Formula	Symmetry	System	Functional	Remark	Result
La-Al-Si-O glass (cation ratio La:Al:Si = 44:33:23)	-	-	ML-r2SCAN	a learned potential made the glass	formation energy -3.38 eV/atom
Al<sub>2</sub>In<sub>21</sub>Na<sub>3</sub>Sb<sub>23</sub>	I-43m, cubic	-	ML-r2SCAN+rVV10	-	plasma frequency 1.46 eV
amorphous Pb44Al21Sn20P15 oxide	-	-	ML-r2SCAN+rVV10	a learned potential made the glass	formation energy -2.13 eV/atom
amorphous As75Ta25 oxynitride with 10% N	-	-	ML-r2SCAN	a learned potential made the glass	formation energy -2.01 eV/atom
β-Al1.25Ga0.75O3/β-Al1.25In0.5Ga0.25O3 on β-Ga2O3(010)	-	-	an ML model of a dielectric-dependent hybrid+SOC	this method failed a lab check	electron barrier from the first layer into the second -0.90 eV
Si-Ta-Al-O glass (cation ratio Si:Ta:Al = 70:19:11)	-	-	ML-HSE06	a learned potential made the glass	predicted gap with tail states 5.08 eV
B<sub>2</sub>Br<sub>3</sub>K<sub>6</sub>O<sub>6</sub>Rb<sub>3</sub>	P1, triclinic	-	ML-r2SCAN+rVV10	-	bulk modulus 24.1 GPa
GaN–Y<sub>0.6</sub>Nb<sub>0.4</sub>O<sub>1.16</sub>N<sub>0.5</sub> interface	-	-	ML-r2SCAN with hybrid band edges	a learned potential made the glass; this method failed a lab check	electron barrier 0.71 eV
monolayer Bi2Te3 on Tl(10-10)	-	-	ML-r2SCAN+rVV10 with HSE06 band edges	this method failed a lab check	electron barrier -0.81 eV
trigonal Cs<sub>2</sub>PtC<sub>2</sub>(10-10)/cubic AlAs(110) heterointerface	-	-	ML-r2SCAN+rVV10 with HSE06 band edges	-	valence offset (film less substrate) 1.80 eV
amorphous In81Sn13Ga6 oxide	-	-	ML-r2SCAN+rVV10	a learned potential made the glass	Young's modulus 112 GPa
monolayer Bi<sub>2</sub>Te<sub>3</sub>/Ti(11-20) interface	-	-	ML-r2SCAN+rVV10	-	unrelaxed work of separation 4.75 J/m²
AgRhSe<sub>2</sub>	R-3m, rhombohedral	at 300 K	ML-r2SCAN+rVV10	-	isotopically pure lattice thermal conductivity 8.1 W/(m K)
Si<sub>2</sub>Te<sub>3</sub>Tl<sub>2</sub>	C2/c, monoclinic	(110) facet	ML-r2SCAN+rVV10	-	surface energy 0.27 J/m²
CuMg2InS4	I-42m	at 300 K	ML-r2SCAN	-	isotopically pure lattice thermal conductivity 8.2 W/(m K)
Ga<sub>3</sub>O<sub>6</sub>Sc	P2<sub>1</sub>, monoclinic	-	ML-r2SCAN	-	bulk modulus 198 GPa
Y-Te-La-O glass (cation ratio Y:Te:La = 49:43:8)	-	-	ML-r2SCAN	a learned potential made the glass	formation energy -2.59 eV/atom
Sb<sub>2</sub>Si<sub>2</sub>Te	P2/c, monoclinic	-	ML-r2SCAN+rVV10	-	plasma frequency 2.00 eV
LiCo5P2	Immm	(110) surface	an ML model of the study of adsorption in HSE06+D4 (starting from r2SCAN's structures)	-	adsorption energy of OH by HSE06+D4 -1.04 eV
Si-Al-Sr-O glass (cation ratio Si:Al:Sr = 50:28:22)	-	-	ML-r2SCAN	a learned potential made the glass	static dielectric constant 6.99
SeSr	Pnma, orthorhombic	-	ML-r2SCAN	-	bulk modulus 41.9 GPa
CTh<sub>3</sub>Zn<sub>2</sub>	P4<sub>1</sub>32, cubic	(520) facet	ML-r2SCAN	-	work function 3.04 eV
Ru2Si on Ge(001)	-	-	ML-r2SCAN with HSE06 band edges	this method failed a lab check	electron barrier 0.62 eV
amorphous SiO<sub>2</sub>–HfO<sub>2</sub> dielectric stack incorporating a layer of Sn–Na–O with cation fractions of 50% Sn and 50% Na	-	-	ML-r2SCAN	a learned potential made the glass; this method failed a lab check; the HfO2 is largely crystalline	threshold shift -0.827 V